Machine-learning estimates for materials that may not exist

crystal & functional & remark & conduction-band edge of In$_{0.25}$Ga$_{0.75}$As$_{0.375}$P$_{0.625}$ above that of In$_{0.125}$Ga$_{0.875}$As [eV] \\
\hline
In0.125Ga0.875As/In0.25Ga0.75As0.375P0.625 on In0.3125Ga0.6875P(001) & ML-HSE06 + spin-orbit coupling & this method failed a lab check & 0.26 \\